Machine-learning estimates, not calculations

crystal  symmetry  case  functional  E_bind for Mg_Ge^{-} + Zr_Ge^{0} → (Mg_Ge-Zr_Ge)^{-} (isolated defects minus complex) [eV]
alpha-quartz GeO2  P3121  Mg on Ge's site next to Zr on Ge's site  ML-HSE  0.54